Y16Co3B2C3 in P4/mmm
functional: ML-DFT (r2SCAN)
plasma frequency ω$_p$: 1.32 eV

ordered Sr$_{0.8}$Ca$_{0.2}$O in R$\bar{3}$m, #166
functional: ML-hybrid DFT (HSE06)
predicted VBM–CBM gap: 4.83 eV

CrMgCsF$_6$ in P312, #149
functional: ML-r2SCAN+U
CBM effective mass: 20.6 m0

AgIrTi$_4$ in F$\bar{4}$3m, #216
functional: ML-DFT (r2SCAN)
compression modulus: 155 GPa

Bi$_3$RuSc$_3$Ge$_2$ in P$\bar{6}$2m, #189
functional: ML-DFT (r2SCAN)
plasma frequency ω$_p$: 2.67 eV

CaO in Fm$\bar{3}$m, #225, Va$_{O}$ center
functional: ML-r2SCAN+rVV10 with HSE06 band edges
remark: further charges may be stable
charge-state transition level (+/0) referenced to the VBM: 3.84 eV

Al$_3$Er$_2$Si$_2$ in C2/m, #12
functional: ML-DFT (r2SCAN)
remark: 4f levels left out
predicted VBM–CBM gap: 0.00 eV

K2PtCl6 in Fm-3m, (111) surface, from the bulk band edges
functional: ML-hybrid DFT (HSE06)
VBM depth below vacuum: 7.64 eV

Bi$_2$S$_6$O$_{21}$ in P$\bar{1}$, #2, F$_{O}$ center
functional: ML-r2SCAN with HSE06 band edges
remark: further charges may be stable
charge-state transition level (0/-) referenced to the VBM: 3.03 eV

La4N2BiSb in P-62m
functional: ML-DFT (r2SCAN)
plasma frequency ω$_p$: 1.34 eV

Ir$_2$Y$_2$Se in Immm, #71, Va$_{Se}^{×}$ center, Se-rich
functional: ML-DFT (r2SCAN)
E$_{form}$: 3.72 eV

amorphous Si0.6Al0.4S1.8 on Ge
functional: ML-r2SCAN with hybrid band edges, after melting in r2SCAN
remark: this method failed a lab check
ΔE$_c$ (Si$_{0.6}$Al$_{0.4}$S$_{1.8}$ relative to Ge): 2.58 eV

Cu$_3$Au(111)/NbC(110) interface
functional: ML-r2SCAN+rVV10
remark: this method failed a lab check
work of separation (WoS): 3.21 J/m^2

β-Al1.25In0.5Ga0.25O3/β-Al0.75Ga1.25O3 on β-AlIn0.25Ga0.75O3(−201)
functional: an ML model of a dielectric-dependent hybrid+SOC
remark: this method failed a lab check
conduction band offset (β-Al$_{0.75}$Ga$_{1.25}$O$_3$ relative to β-Al$_{1.25}$In$_{0.5}$Ga$_{0.25}$O$_3$): -0.04 eV

CePI in C2/m, #12
functional: ML-r2SCAN+rVV10
predicted VBM–CBM gap: 0.46 eV

amorphous Ge$_7$Sb$_3$Te$_6$Se$_{84}$
functional: an ML model of a learned potential
density (d): 4.27 g/cm³